Output of a DFT surrogate for possibly hypothetical materials (not calculations):

crystal; space group; case; theory; remark; result
CdSe; No. 216; -; ML-PBEsol; -; compression modulus 52 GPa
BeHg3Te4; No. 215; Te_Hg center; ML-r²SCAN+rVV10 with HSE06 band edges; further charges may be stable; (0/+1) CTL above the VBM 0.22 eV
AgScO2(0001) [R-3m]/Sr4P2O(101) [I4/mmm]; -; -; ML-r²SCAN+rVV10; this method failed a lab check; work of separation (WoS) 2.33 J m⁻²
Zn2SrK2O4 (010); No. 12; -; ML-r2SCAN; -; r2SCAN-calculated oxygen adsorption energy ΔE_O 1.99 eV
CuGa3As2Te2; P-4m2; (001) surface; ML-RPBE; -; N adsorption energy (RPBE) 2.08 eV
non-crystalline In8Sb40Se52; -; -; ML-r²SCAN with HSE06's shift; "a learned potential made the glass; this method failed a lab check"; predicted Tauc band gap 0.91 eV
NaC4N3; No. 2; -; ML-r2SCAN; -; predicted VBM–CBM gap 4.15 eV
GaFeBi2O6 (11-1); No. 8; from the bulk band edges; ML-r²SCAN+U; -; VBM depth below vacuum 5.73 eV